Task: estimate the ML-r2SCAN result for CrNi2Pt [P4/mmm].
Answer: unscreened plasma frequency 5.03 eV

Task: estimate the ML-r²SCAN+U result for Cu3Ir4O12 (copper iridium oxide) [#204].
Answer: unscreened plasma frequency 1.82 eV